Approximate values from a learned model for real and hypothetical materials:

According to ML-r²SCAN, SrPd14Pt10Au12 (space group #65) has a Drude plasma frequency of 4.0 eV.

At the ML-r²SCAN level, Nb3FeGa3Si2 (space group #189) shows a Drude plasma frequency of 1.9 eV.

At the ML-r²SCAN level, RhSr2Pt6 (space group #204) shows a Drude plasma frequency of 3.6 eV.

According to ML-r²SCAN, Sc2Rh3Si (space group #166) has a Drude plasma frequency of 4.5 eV.

According to ML-r²SCAN, HfTi6Sn2Ga4 (space group #191) has a Drude plasma frequency of 2.7 eV.

According to ML-r²SCAN, Sc6SbGe2S3 (space group C2/m) has a Drude plasma frequency of 3.2 eV.

According to ML-r²SCAN, Ru2AlSi (space group P-3m1) has a Drude plasma frequency of 6.5 eV.

According to ML-r2SCAN+rVV10, from the Fermi surface, Sc2TeI2 (space group #166) has an average plasma frequency of 2.8 eV.

At the ML-r²SCAN level, Sr2Ca2In2N (space group #141) shows a Drude plasma frequency of 2.4 eV.

According to ML-r²SCAN, Pd4Cu3Ga2 (space group #164) has a Drude plasma frequency of 5.9 eV.

According to ML-r²SCAN, Y2CuTi3 (space group P63/mmc) has a Drude plasma frequency of 2.0 eV.

At the ML-r²SCAN level, Ni2PdCu5 (space group C2/m) shows a Drude plasma frequency of 5.1 eV.

At the ML-r²SCAN level, Hf12TiAl3Zn2Si4 (space group #12) shows a Drude plasma frequency of 2.3 eV.

According to ML-r²SCAN, Sr2Pd3Ag (space group #62) has a Drude plasma frequency of 3.0 eV.

According to ML-r²SCAN, Ir4PdIn5 (space group #123) has a Drude plasma frequency of 5.2 eV.

At the ML-r²SCAN level, Sc14Zn4Ga9Ir3Pd6 (space group #129) shows a Drude plasma frequency of 2.3 eV.

According to ML-r²SCAN, Zr7Sc7Ti2Ag10Ir7 (space group Cmmm) has a Drude plasma frequency of 2.6 eV.

At the ML-r2SCAN+rVV10 level, Sn3AsTe2 (space group #139) shows a Drude plasma frequency of 4.6 eV.

According to ML-r²SCAN, LaMgPt (space group P212121) has a Drude plasma frequency of 2.6 eV.

At the ML-r2SCAN, from the Fermi surface level, Sc2AuAl2 (space group #127) shows an average plasma frequency of 3.3 eV.

According to ML-r²SCAN, Fe16Ni8Sb7Au (space group #149) has a Drude plasma frequency of 3.6 eV.

According to ML-r²SCAN, Au2Al (space group #15) has a Drude plasma frequency of 6.5 eV.

According to ML-r²SCAN, Al4Sb2O (space group #11) has a Drude plasma frequency of 3.1 eV.

According to ML-r²SCAN, Ta4Ga2CN (space group P-3m1) has a Drude plasma frequency of 4.6 eV.

According to ML-r²SCAN, ScNi2P2 (space group #139) has a Drude plasma frequency of 4.2 eV.

According to ML-r²SCAN, Ca2PdAl (space group #123) has a Drude plasma frequency of 5.3 eV.

According to ML-r2SCAN+rVV10, La3SbAs (space group #62) has a Drude plasma frequency of 1.5 eV.

According to ML-r²SCAN, Ca9Y15Sc2Ag3Pd6 (space group #189) has a Drude plasma frequency of 1.6 eV.

At the ML-r²SCAN level, NbMoB (space group #63) shows a r2SCAN plasma frequency of 4.7 eV.

According to ML-r²SCAN, Ga3Tc2Ni6Ru5 (space group #40) has a Drude plasma frequency of 2.6 eV.

At the ML-r²SCAN level, Ca2Pt4GaAs3 (space group #115) shows a Drude plasma frequency of 4.3 eV.

At the ML-r²SCAN level, Mn6Zn5Ga2Mo3N7 (space group P3m1) shows a Drude plasma frequency of 2.2 eV.